ML estimates for possibly hypothetical materials (not calculations).

When the In0.5Ga0.5As/GaAs interface, (001) orientation, at the in-plane lattice constant of GaAs is calculated with ML-HSE06 + SOC (remark: this method failed a lab check), the conduction-band offset (GaAs minus In0.5Ga0.5As) is 0.35 eV.

We ran ML-r2SCAN+rVV10 on Mo16Ta15NbO88 [R3m] and found that its E_form is -2.56 eV/atom.